Machine-learning estimates, not calculations

| compound | theory | remark | work of separation [J/m^2] |
|---|---|---|---|
| cobalt aluminide (110) on a titanium dioxide (001) (anatase type) substrate | ML-predicted r2SCAN+rVV10 | this method failed a lab check: a work of adhesion's change between two substrates | 1.4 |